Note: every value here is a machine-learned estimate of the named method's result; none was calculated or measured. Some random noise has been added.

Note that the estimated r2SCAN interface segregation energy for the V₃Ge (relaxed from COD 1538974)/Ge(110) heterointerface hosting S occupying one Ge site (remark: an idealized interface) is -3.2 eV.
In estimated r2SCAN, the solute segregation energy (energy with the dopant at its preferred interface site less that with it in the semiconductor) associated with one Au atom in an interstitial position at an interface site in the Bi/Si(100) stack (remark: an idealized interface) is about -2.11 eV.
Based on estimated r2SCAN, the dopant segregation energy (positive if the dopant prefers the semiconductor interior to every interface site) for a single Ti interstitial placed at the HfRh₃-on-Si(111) interface (remark: an idealized interface) is estimated at -2.4 eV.
In estimated r2SCAN, the segregation energy associated with C at an interstitial site at the Si(110) face beneath a layer of Cd (hcp) (remark: an idealized interface) is about -2.1 eV.
